Machine-learning estimates, not calculations

- Fddd Ag2SO4(011) on C2/m Gd3BiO3(100): ML-r2SCAN+rVV10 interface separation energy 1.78 J m-2
- Cr(110) on a Si-terminated Ti3SiC2(0001) substrate: ML-r2SCAN+rVV10 (remark: this method has passed no lab check, and failed one on pairs that react) work of interfacial separation per unit area 4.47 J m-2
- BaWO4(101) [I41/a] on top of Ge4As2Te7(0001) [R-3m]: ML-r2SCAN+rVV10 interface separation energy 0.3 J m-2
- R-3m HgIn(01-12) on I4/mmm Y2BiO2(101): ML-r2SCAN+rVV10 interface separation energy 0.92 J m-2
- Be(0001) [P63/mmc] on top of BaO2(001) [I4/mmm]: ML-r2SCAN+rVV10 (remark: this method failed a lab check: work of separation) interface separation energy 0.82 J m-2
- Co2FeAl(100) [Fm-3m] on top of NaBr(100) [Fm-3m]: ML-r2SCAN+rVV10 (remark: this method failed a lab check: work of separation) interface separation energy 0.7 J m-2
- Ru(0001) [P63/mmc] on top of Co2AlSi2(11-20) [P-3m1]: ML-r2SCAN+rVV10 interface separation energy 4.31 J m-2
- Fm-3m Co(100) on I4/mmm TiGa3(112): ML-r2SCAN+rVV10 interface separation energy 3.72 J m-2